Q: What does ML-r²SCAN give for Fe12Ge4As3P9Rh4 [Pm]?
A: The ΔE_f is -0.33 eV atom⁻¹.